Estimates for ideal, clean interfaces

| Compound | Theory | Remark | Result |
|---|---|---|---|
| CuAu(101) on rutile-type SnO2(110) | ML-estimated r2SCAN+rVV10 | this method failed a lab check: a work of adhesion's change between two substrates | separation work 1.4 J/m2 |
| NbAs(101) on top of MoGe2(001) | ML-estimated r2SCAN+rVV10 | - | ideal work of separation (W_sep) 3.6 J/m2 |
| P4/mmm TiAl(001) on P6222 NbGe2(10-11) | ML-estimated r2SCAN+rVV10 | - | ideal work of separation (W_sep) 4 J/m2 |
| RuAl(110) on K2NiF4-type Sr2TiO4(001) | ML-estimated r2SCAN+rVV10 | this method failed a lab check: a work of adhesion's change between two substrates | separation work 1 J/m2 |
| Ni3Sn4(001) on top of NiSb2(110) | ML-estimated r2SCAN+rVV10 | - | ideal work of separation (W_sep) 1.8 J/m2 |
| Cmcm Nb2B3(010) on Pmmn Cu3Al(100) | ML-estimated r2SCAN+rVV10 | - | ideal work of separation (W_sep) 3.7 J/m2 |
| YPd3(100) on top of K2MgH4(001) | ML-estimated r2SCAN+rVV10 | this method failed a lab check: work of separation | ideal work of separation (W_sep) 0.9 J/m2 |
| Sn(100) on delafossite-type PdCoO2(01−11) | ML-estimated r2SCAN+rVV10 | this method has passed no lab check, and failed one on pairs that react | separation work 2 J/m2 |
| Li3N(11-20) on top of CuScS2(11-20) | ML-estimated r2SCAN+rVV10 | - | ideal work of separation (W_sep) 1.9 J/m2 |
| LiGa(111) on top of HfSe3(001) | ML-estimated r2SCAN+rVV10 | this method failed a lab check: work of separation | ideal work of separation (W_sep) 0.9 J/m2 |
| BiO2(11-1) on top of MgWO4(010) | ML-estimated r2SCAN+rVV10 | - | ideal work of separation (W_sep) 0.5 J/m2 |
| hexagonal NbN(10-10) on top of Ir2P(110) | ML-estimated r2SCAN+rVV10 | - | ideal work of separation (W_sep) 2.2 J/m2 |
| Ir(111) on MgB-terminated aluminium diboride-type MgB2(10−14) | ML-estimated r2SCAN+rVV10 | this method has passed no lab check, and failed one on pairs that react | separation work 3.6 J/m2 |
| P4mm BaTiO3(110) on P-4m2 AlInAs2(112) [zincblende (110)] | ML-estimated r2SCAN+rVV10 | - | ideal work of separation (W_sep) 1.4 J/m2 |
| Ga(100) on top of ZrSiSe(001) | ML-estimated r2SCAN+rVV10 | - | ideal work of separation (W_sep) 0.5 J/m2 |
| Y(0001) on V-ended SrVO3(001) (cubic perovskite structure) | ML-estimated r2SCAN+rVV10 | this method has passed no lab check, and failed one on pairs that react | separation work 3.4 J/m2 |